{"compound": "amorphous SiO₂/HfO₂ with a mixed-oxide dipole layer (50% Sn, 50% W, 10.9×10¹⁴ cations/cm²)", "method": "ML-DFT (r2SCAN)", "remark": "a learned potential made the glass; this method failed a lab check; the HfO2 is largely crystalline", "threshold voltage shift [V]": -0.218}
{"compound": "amorphous SiO₂/HfO₂ interface modified by an oxide layer of 75 at.% Y and 25 at.% Eu on a cation basis", "method": "ML-DFT (r2SCAN)", "remark": "a learned potential made the glass; this method failed a lab check; the HfO2 is largely crystalline", "threshold voltage shift [V]": -0.406}